Estimated by a model fitted to DFT

Calculations on V_Si-mediated Zr_Si diffusion in 4H-SiC (-2 charge state) with ML-estimated HSE06 hybrid DFT yield a migration barrier of 3.69 eV.
With ML-estimated HSE06 hybrid DFT, we obtain for a Cd substitutional on Al adjacent to a Cu interstitial in corundum (Al2O3) a binding energy (positive if bound) for Cd_Al (q = -1) + Cu_i (q = +2) → (Cd_Al–Cu_i) (q = +1) of 1.07 eV.
Calculations on migration of the Mo interstitial in zinc-blende ZnTe (+2 charge state) with surrogate HSE06 hybrid DFT yield a migration barrier of 1.1 eV.
With ML-predicted HSE06 hybrid DFT, we obtain for an As substitutional on Ga adjacent to a Mn substitutional on Ga in wurtzite GaN (space group P63mc) (remark: shallow levels aren't counted) an Ec − ε(0/-) of 0.25 eV.